Within ML-r2SCAN, hexagonal Ga2NiZr6 (space group #189) is found to have a C33 of 165 GPa.

Within ML-r²SCAN+U, triclinic Mn5O24P6Sb (space group #1) is found to have a C33 of 199 GPa.